Learned estimates of DFT results for real and hypothetical materials:

We ran ML-r2SCAN+rVV10 on AgGaP2S6 [Pbca, No. 61] and found that its hole eff. mass is 2.76 mₑ. When I41/amd ZrSiO4(110) on Fm-3m LiCl(100) is calculated with ML-r2SCAN+rVV10 with HSE06 band edges, the ΔE_v (ZrSiO4 relative to LiCl) is -1.13 eV. When the (101) Sr5Pd2O8 surface [I4/mmm, No. 139] is calculated with ML-r²SCAN, the surface energy γ is 0.93 J m⁻². When CrP3O6 [Ia-3, No. 206] is calculated with ML-r2SCAN+U, the enthalpy of formation is -1.83 eV per atom. We ran ML-r²SCAN on Ca8Mg8Zn7In [P6_3mc, No. 186] and found that its resistivity ρ at 300 K is 39.1 μΩ·cm. We ran ML-r²SCAN on PbBi2O4 [I4/mmm] and found that its optical dielectric constant calculated with r2SCAN is 7.08. When RbDyS2(10-14) on Dy2O3(110) is calculated with ML-r2SCAN+rVV10 with HSE06 band edges (remark: 4f levels left out), the ΔE_v (RbDyS2 relative to Dy2O3) is 1.63 eV. When TaV7Co3Si14W14 [P4/mbm, No. 127] is calculated with ML-r²SCAN, the shear modulus G is 148 GPa. When the IrZr–a-HfSiO4 interface is calculated with ML-r²SCAN (remark: a learned potential made the glass; this method failed a lab check), the effective metal work function is 3.98 eV. We ran ML-r2SCAN+rVV10 on C2/c Nb2O5(001) on F-43m BP(110) (remark: this method failed a lab check) and found that its interfacial work of separation is 1.09 J m⁻². When Rb3Mg2CdF9 [P-3m1] is calculated with ML-r²SCAN, the hole eff. mass is 5.9 mₑ. When the TiN(001)/Mo-terminated SrMoO3(001) (cubic perovskite structure) interface is calculated with ML-r2SCAN+rVV10 (remark: this method failed a lab check), the interfacial work of separation is 2.29 J m⁻². We ran ML-r²SCAN on a neutral nickel vacancy in ScNi3 [R-3m, No. 166] (nickel-rich environment) and found that its defect formation energy is 1.47 eV. We ran ML-r²SCAN on 28.2In2O3-50SnO2-12.8ZnO-9ZrO2 glass (mol%) (remark: a learned potential made the glass) and found that its static dielectric constant is 16.0. When CuNpO2(TeO3)2 [P-1, No. 2] is calculated with ML-r2SCAN+rVV10, the conduction-band effective mass is 7.8 mₑ. When MgIr2Ga [P4/mmm, No. 123] is calculated with ML-r²SCAN, the enthalpy of formation is -0.50 eV per atom.